ML estimates

ML-HSE06 hybrid DFT predicts that Ba2MgTeS2 (space group Pnma, no. 62) has a predicted energy band gap of 2.50 eV.